Estimates for ideal, clean interfaces

CuSe₂(101) on BiS₂(101̄) was studied in ML-estimated r2SCAN+rVV10 (remark: this method failed a lab check: work of separation), where its interface separation energy equals 0.38 J/m^2.
Within ML-estimated r2SCAN+rVV10, P-6m2 TaN(10-10) on I-42d CuAlTe2(001) (remark: this method failed a lab check: work of separation) is found to have an interface separation energy of 0.38 J/m^2.
Within ML-estimated r2SCAN+rVV10, Co₂MnSi(211) on TiGe₂(111) is found to have an interface separation energy of 3.13 J/m^2.
P4/nmm HfSiS(001) on Fm-3m PbF2(110) was studied in ML-estimated r2SCAN+rVV10 (remark: this method failed a lab check: work of separation), where its interface separation energy equals 0.36 J/m^2.
Cu₂O(110) on SnSe(100) [Pnma] was studied in ML-estimated r2SCAN+rVV10, where its interface separation energy equals 1.16 J/m^2.
TiH₂(101) on Se(101̄0) was studied in ML-estimated r2SCAN+rVV10 (remark: this method failed a lab check: work of separation), where its interface separation energy equals 1.3 J/m^2.
Within ML-estimated r2SCAN+rVV10, YCuO₂(112̄0) on BaZnF₄(010) is found to have an interface separation energy of 0.8 J/m^2.
AuSn(101̄1) on Ti₃O(0001) was studied in ML-estimated r2SCAN+rVV10, where its interface separation energy equals 3.24 J/m^2.
Within ML-estimated r2SCAN+rVV10, Fd-3m Ti2C(111) on P213 PtAl(111) is found to have an interface separation energy of 4.6 J/m^2.
Within ML-estimated r2SCAN+rVV10, Cu₃Sn(100) on Y₃GaO₆(110) (remark: this method failed a lab check: work of separation) is found to have an interface separation energy of 0.88 J/m^2.
Fm-3m NdSb(100) on Pnma IrSi(101) was studied in ML-estimated r2SCAN+rVV10, where its interface separation energy equals 1.84 J/m^2.
R32 Ni3Se2(10-11) on Fm-3m CaS(100) was studied in ML-estimated r2SCAN+rVV10 (remark: this method failed a lab check: work of separation), where its interface separation energy equals 0.85 J/m^2.
Within ML-estimated r2SCAN+rVV10, PaAs₂(001) on cubic TaN(100) is found to have an interface separation energy of 1.45 J/m^2.
Within ML-estimated r2SCAN+rVV10, Fe(110) on Y2Si2O7(111) (thortveitite structure) (remark: this method failed a lab check: a work of adhesion's change between two substrates) is found to have a work of interfacial separation per unit area of 1.1 J/m^2.
a film of Pb(001) on SrMoO₃(110) was studied in ML-estimated r2SCAN+rVV10 (remark: this method has passed no lab check, and failed one on pairs that react), where its work of interfacial separation per unit area equals 0.67 J/m^2.
RhF₃(011̄2) on Si₂N₂O(100) was studied in ML-estimated r2SCAN+rVV10, where its interface separation energy equals 3.35 J/m^2.
Sc₂C(011̄1) on CaBr₂(010) was studied in ML-estimated r2SCAN+rVV10 (remark: this method failed a lab check: work of separation), where its interface separation energy equals 0.53 J/m^2.
CuS(0001) on Ba₂ZnAs₂(110) was studied in ML-estimated r2SCAN+rVV10 (remark: this method failed a lab check: work of separation), where its interface separation energy equals 1.12 J/m^2.
Within ML-estimated r2SCAN+rVV10, Ni₂Si(001) on ScGe(010) is found to have an interface separation energy of 3.1 J/m^2.
Sr₂B₂O₅(100) on B₆P(011̄2) was studied in ML-estimated r2SCAN+rVV10, where its interface separation energy equals 1.73 J/m^2.
Pmmn Cu3Al(001) on Fm-3m Cu(100) was studied in ML-estimated r2SCAN+rVV10, where its interface separation energy equals 3.27 J/m^2.
VB(111) on Ru(101̄1) was studied in ML-estimated r2SCAN+rVV10, where its interface separation energy equals 5.69 J/m^2.
Within ML-estimated r2SCAN+rVV10, P-31c Ti6O(0001) on P-3c1 Mg4Nb2O9(0001) (remark: this method failed a lab check: work of separation) is found to have an interface separation energy of 2.92 J/m^2.
Within ML-estimated r2SCAN+rVV10, a film of Os(0001) on Nb-ended NbB₂(0001) (remark: this method has passed no lab check, and failed one on pairs that react) is found to have a work of interfacial separation per unit area of 6.17 J/m^2.
Within ML-estimated r2SCAN+rVV10, OsP₂(101) on PtGeSe(010) is found to have an interface separation energy of 2.22 J/m^2.
Within ML-estimated r2SCAN+rVV10, RuAl(100) on Hf₃Ge(100) is found to have an interface separation energy of 5.9 J/m^2.
a film of V(110) on Mg-ended KMgF₃(001) was studied in ML-estimated r2SCAN+rVV10 (remark: this method failed a lab check: a work of adhesion's change between two substrates), where its work of interfacial separation per unit area equals 0.62 J/m^2.
Within ML-estimated r2SCAN+rVV10, ZrPtGe(100) on BaMoO₄(101) (remark: this method failed a lab check: work of separation) is found to have an interface separation energy of 1.77 J/m^2.
Nb₃Se₄(101̄0) on AlInP₂(100) [zincblende (110)] was studied in ML-estimated r2SCAN+rVV10 (remark: this method failed a lab check: work of separation), where its interface separation energy equals 1.06 J/m^2.
Within ML-estimated r2SCAN+rVV10, CaO(100) on NaMgAs(001) is found to have an interface separation energy of 0.46 J/m^2.
Within ML-estimated r2SCAN+rVV10, CsF(100) on SrS₂(001) is found to have an interface separation energy of 0.21 J/m^2.
Fm-3m Au(111) on Cmcm Sr2Ta2O7(010) was studied in ML-estimated r2SCAN+rVV10 (remark: this method failed a lab check: work of separation), where its interface separation energy equals 0.59 J/m^2.